ML estimates (not first-principles results).

Q: What does ML-G0W0 with spin-orbit coupling give for ThP2O7 (R-3)?
A: The predicted Eg is 9.1 eV.

Task: estimate the ML-HSE06 result for C20H15ClN2O (P-1).
Answer: predicted Eg 3.3 eV

Task: estimate the ML-HSE06 result for Ag₄PbO₄ (#2).
Answer: predicted Eg 0.5 eV

Q: What does ML-HSEsol give for LaGaN2 (P21/c)?
A: The predicted Eg is 3.2 eV.

Q: What does ML-HSE06 give for AgGe₃P₂S₂ (#26)?
A: The predicted Eg is 1.0 eV.

Task: estimate the ML-HSE06 result for Sr₂₄Po₂P₃Pd₃Ru (#161).
Answer: predicted Eg 0.0 eV

Task: estimate the ML-HSE06 result for Ag₂MnTi₂S₆ (#162).
Answer: predicted Eg 1.0 eV

Q: What does ML-HSE06 give for BiFrS₂ (#160)?
A: The predicted Eg is 1.9 eV.

Q: What does ML-HSE06 give for AgBeGaTe3 (P212121)?
A: The predicted Eg is 1.7 eV.

Task: estimate the ML-HSE06+D3 result for CsB₆SbTe₂O₁₈ (#31).
Answer: predicted Eg 4.7 eV

Task: estimate the ML-HSE06 result for C11H9FN2O3 (P-1).
Answer: predicted Eg 3.4 eV

Q: What does ML-HSE06+D3 give for In₂TeSe₂ (#166)?
A: The predicted Eg is 0.0 eV.

Task: estimate the ML-HSE06 result for KYMo₂O₈ (#60).
Answer: predicted Eg 5.1 eV

Q: What does ML-QSGW give for Li₈N₂Te (#109)?
A: The predicted Eg is 4.6 eV.

Task: estimate the ML-HSE06 result for Mn₄CrSi₃GeIr₄ (#166).
Answer: predicted Eg 0.0 eV

Q: What does ML-HSE06 give for Hf₅Zr₃₅P₄Se₂₈N₈ (#10)?
A: The predicted Eg is 0.0 eV.

Task: estimate the ML-HSE06 result for C₂₂H₂₂CoCl₈O₆S₂ (#2).
Answer: predicted Eg 3.7 eV

Task: estimate the ML-HSE06 result for Cs8K3Sc4AgBr24 (P-1).
Answer: predicted Eg 4.1 eV

Task: estimate the ML-HSE06 result for RhFeSi₆ (#38).
Answer: predicted Eg 0.0 eV

Task: estimate the ML-HSE06 result for Bi4TeSeS2O2 (Ima2).
Answer: predicted Eg 0.9 eV

Q: What does ML-HSE06 give for (ClO₂F)₂·HF (#1)?
A: The predicted Eg is 5.3 eV.

Task: estimate the ML-HSE06 result for YMgNpO₆ (#35).
Answer: predicted Eg 2.6 eV

Q: What does ML-HSE06 give for ordered In₁.₂Ga₁.₈C₂ (#87)?
A: The predicted Eg is 0.0 eV.

Q: What does ML-HSE06 give for Mg₃SiTe₆ (#1)?
A: The predicted Eg is 1.8 eV.

Q: What does ML-HSE06 give for C2H8N2S2Zn2 (Pbca)?
A: The predicted Eg is 4.6 eV.

Q: What does ML-HSE06 give for LiMgBeAlTe₄ (#82)?
A: The predicted Eg is 2.9 eV.

Q: What does ML-HSE06 give for W₄MoO₁₂ (#1)?
A: The predicted Eg is 0.2 eV.

Task: estimate the ML-DD-RSH-CAM with spin-orbit coupling result for Bi3GaTe6 (P31m).
Answer: predicted Eg 0.3 eV

Q: What does ML-DD-r2SCANH with spin-orbit coupling give for KRbLi2Te2 (P63/mmc)?
A: The predicted Eg is 3.7 eV.

Task: estimate the ML-PBE0 result for Cs2Zr4Ti6O21 (Pc).
Answer: predicted Eg 5.7 eV

Q: What does ML-HSE06 give for Nb₄Bi₂As₂PdRu₃ (#4)?
A: The predicted Eg is 0.8 eV.

Task: estimate the ML-HSE06 result for Ba2O(O2) (C2/m).
Answer: predicted Eg 3.9 eV